Properties predicted by machine learning for known or invented materials (not calculations)

Sr2TlSbO6 (space group P2_1/c) | ML-DFT-r2SCAN | average acoustic velocity 3.24 km/s
WAuMn2Ir2Zn2 (space group P-4m2) | ML-DFT-r2SCAN | average acoustic velocity 2.32 km/s